Machine-learning estimates, not calculations

| compound | theory | remark | result |
|---|---|---|---|
| tetragonal Sn (101)/rhombohedral Bi (01$\bar{1}$2) | ML-predicted r2SCAN+rVV10 | - | work of separation per unit area 0.8 J/m^2 |
| Pnma Co2Si(001) on Pbcm TlF(100) | ML-predicted r2SCAN+rVV10 | this method failed a lab check: work of separation | work of separation per unit area 0.8 J/m^2 |
| I4/m Hf5Te4(110) on P4/nmm SnO(001) | ML-predicted r2SCAN+rVV10 | this method failed a lab check: work of separation | work of separation per unit area 0.6 J/m^2 |
| tetragonal TiAl (001)/trigonal Ho$_2$O$_2$Se (0001) | ML-predicted r2SCAN+rVV10 | this method failed a lab check: work of separation | work of separation per unit area 2.3 J/m^2 |
| tetragonal MgSiAs$_2$ (110)/rock-salt MgO (100) | ML-predicted r2SCAN+rVV10 | - | work of separation per unit area 0.3 J/m^2 |
| hexagonal Pm (0001)/cubic Nb$_3$Sn (111) | ML-predicted r2SCAN+rVV10 | - | work of separation per unit area 2.9 J/m^2 |
| CuAu (101)/TiSi$_2$ (001) (C49 type) interface | ML-predicted r2SCAN+rVV10 | this method has passed no lab check, and failed one on pairs that react | interface separation energy 2.6 J/m^2 |
| cubic Mo$_3$Ga (110)/hcp Os (10$\bar{1}$1) | ML-predicted r2SCAN+rVV10 | - | work of separation per unit area 5.7 J/m^2 |
| tetragonal NbP (101)/bcc Cs (110) | ML-predicted r2SCAN+rVV10 | - | work of separation per unit area 1.3 J/m^2 |
| Y(0001) on Sc-ended ScB2(11−21) (aluminium diboride structure) | ML-predicted r2SCAN+rVV10 | this method has passed no lab check, and failed one on pairs that react | interface separation energy 2.1 J/m^2 |
| orthorhombic Ag$_2$O$_3$ (110)/monoclinic HfSe$_3$ (001) | ML-predicted r2SCAN+rVV10 | - | work of separation per unit area 0.9 J/m^2 |
| cubic HfRu (110)/bcc Nb (111) | ML-predicted r2SCAN+rVV10 | - | work of separation per unit area 3.8 J/m^2 |
| tetragonal Sr$_2$Nb$_5$O$_9$ (001)/orthorhombic SrHfO$_3$ (010) | ML-predicted r2SCAN+rVV10 | this method failed a lab check: work of separation | work of separation per unit area 2.9 J/m^2 |
| Cd (0001)/orthorhombic perovskite-structured LaGaO$_3$ (010) interface | ML-predicted r2SCAN+rVV10 | this method failed a lab check: a work of adhesion's change between two substrates | interface separation energy 1.3 J/m^2 |
| hexagonal Hf (0001)/CaFe2O4-type SrIn$_2$O$_4$ (100) | ML-predicted r2SCAN+rVV10 | this method failed a lab check: work of separation | work of separation per unit area 4.5 J/m^2 |
| Sr(111) on NbO(110) (niobium monoxide structure) | ML-predicted r2SCAN+rVV10 | this method has passed no lab check, and failed one on pairs that react | interface separation energy 1.9 J/m^2 |
| cubic CoSi$_2$ (111)/cubic SrTl (110) | ML-predicted r2SCAN+rVV10 | - | work of separation per unit area 2 J/m^2 |
| A15 Cr$_3$Si (100)/hexagonal NbN (10$\bar{1}$2) | ML-predicted r2SCAN+rVV10 | - | work of separation per unit area 4.1 J/m^2 |
| InSe (0001) (P$\bar{6}$m2)/trigonal MgBr$_2$ (0001) | ML-predicted r2SCAN+rVV10 | - | work of separation per unit area 0.2 J/m^2 |
| Fm-3m Yb(100) on I4/mmm Rb2HgO2(001) | ML-predicted r2SCAN+rVV10 | this method failed a lab check: work of separation | work of separation per unit area 0.4 J/m^2 |
| tetragonal FePt (101)/tetragonal V$_3$B$_2$ (110) | ML-predicted r2SCAN+rVV10 | - | work of separation per unit area 4.8 J/m^2 |
| bcc Cr (110)/cubic RbAu (100) | ML-predicted r2SCAN+rVV10 | this method failed a lab check: work of separation | work of separation per unit area 1.5 J/m^2 |
| P63/mmc Hf3Al3C5(0001) on Pnma LaBO3(011) | ML-predicted r2SCAN+rVV10 | this method failed a lab check: work of separation | work of separation per unit area 1.3 J/m^2 |
| Sr (001)/lithiophosphate-structured Li$_3$PO$_4$ (110) interface | ML-predicted r2SCAN+rVV10 | this method failed a lab check: a work of adhesion's change between two substrates | interface separation energy 0.5 J/m^2 |
| orthorhombic PtGe$_2$ (010)/cubic BaSe (100) | ML-predicted r2SCAN+rVV10 | this method failed a lab check: work of separation | work of separation per unit area 0.6 J/m^2 |
| monoclinic TaSe$_3$ (001)/tetragonal ZnP$_2$ (001) | ML-predicted r2SCAN+rVV10 | this method failed a lab check: work of separation | work of separation per unit area 0.5 J/m^2 |
| rhombohedral NaYS$_2$ (10$\bar{1}$4)/cubic GaP (100) | ML-predicted r2SCAN+rVV10 | - | work of separation per unit area 0.9 J/m^2 |
| fcc Au (111)/tetragonal Th$_2$N$_2$Te (103) | ML-predicted r2SCAN+rVV10 | this method failed a lab check: work of separation | work of separation per unit area 1.3 J/m^2 |
| Li (110)/rock salt-structured LiCl (110) interface | ML-predicted r2SCAN+rVV10 | this method failed a lab check: a work of adhesion's change between two substrates | interface separation energy 0.5 J/m^2 |
| I4/mmm NbPd3(112) on C2/m TaTe2(20-1) | ML-predicted r2SCAN+rVV10 | - | work of separation per unit area 1.5 J/m^2 |
| P63/mmc Ru(0001) on P-6m2 MoP(10-11) | ML-predicted r2SCAN+rVV10 | - | work of separation per unit area 4.6 J/m^2 |
| monoclinic ZrO$_2$ (110)/monoclinic BiSe$_2$ (10$\bar{1}$) | ML-predicted r2SCAN+rVV10 | - | work of separation per unit area 0.7 J/m^2 |